Re(10-10) contact to GaS monolayer | ML-r²SCAN+rVV10 with HSE06 band edges (remark: this method failed a lab check) | electron barrier 0.89 eV
ZrPd3 on Ge(110) | ML-r²SCAN with HSE06 band edges (remark: this method failed a lab check) | electron barrier 0.53 eV
TaC(100) contact to PtSe₂ monolayer | ML-r²SCAN+rVV10 | unrelaxed work of separation 1.10 J/m²
ZnSiSeN2 (space group C2/m) | ML-r²SCAN and r²SCAN+rVV10 | static permittivity 9.1
Ca₃SbN₂ (space group P6₃/mmc) | ML-GGA-PBEsol | shear modulus 36.2 GPa
AgSc3Sb2Te2 (space group P-4m2), neutral Te vacancy, Te-rich | ML-r²SCAN+rVV10 | defect formation energy 3.31 eV
Pd₂Cu₂H (palladium copper hydride) (space group Cmce) | ML-r²SCAN, from the Fermi surface | mean plasma frequency 5.51 eV
intermetallic Rh₂ZrTa (space group Fm-3m), neutral point defect Vac(Rh), Rh-rich | ML-r²SCAN | defect formation energy 1.58 eV
P63/mmc Al5C3N(0001) on Pnma GeSe(001) | ML-r²SCAN+rVV10 with HSE06 band edges | valence offset (film less substrate) -0.35 eV
yttrium digermanate (space group P2₁/m) | ML-r²SCAN | static permittivity 10.1
ZnMnS₄ (zinc manganese sulfide) (space group P2₁/c) | ML-r²SCAN | bulk modulus 73 GPa
HfO₂–Ga₂O₃–Lu₂O₃ glass (71 mol% HfO₂, 20 mol% Ga₂O₃, 9 mol% Lu₂O₃) | ML-r²SCAN (remark: a learned potential made the glass) | static dielectric constant 16.0
Fm-3m CaS(100) on P-3m1 CaMg2Bi2(0001) | ML-r²SCAN+rVV10 with HSE06 band edges | valence offset (film less substrate) -3.03 eV
amorphous Si₀.₉B₀.₁O₁.₉₅/Ga₂AsSb heterojunction | ML-r²SCAN with hybrid band edges (remark: a learned potential made the glass; this method failed a lab check) | electron barrier 4.15 eV
YAu/6H-SiC(0001) interface | ML-r²SCAN | interface energy 1.49 J/m²
intermetallic VMoTc₂ (space group Fm-3m), (110) surface | ML-r²SCAN | surface energy 2.93 J/m²
amorphous Ga46Te13Se41 | ML-r²SCAN (remark: a learned potential made the glass) | static dielectric constant 13.0
CaLaNb₂O₃N₃ (space group Pm), (010) surface | ML-r²SCAN | ionization potential 4.57 eV
magnesium metal (space group I4₁/amd), single silicon impurity atom | ML-r²SCAN | heat of solution from its element 0.02 eV
Y₂Ga₉P₃N₈ (space group P6₃mc) | ML-r²SCAN | mean linear thermal expansion at 300 K 4.9 ppm/K
RuAs2TeO7 (space group P-1) | ML-r²SCAN | shear modulus 33.8 GPa
Fd-3m Bi2Ir2O7(110) on P2/c MgWO4(010) | ML-r²SCAN+rVV10 with HSE06 band edges (remark: this method failed a lab check) | electron barrier 1.48 eV
ordered Mg₇Ga₀.₅Al₀.₅ (space group Amm2), (111) surface | ML-r²SCAN | work function 3.79 eV
Ge₁₁P₈₉ glass (at.%) | ML-r²SCAN+rVV10 (remark: a learned potential made the glass) | density 2.84 g/cm³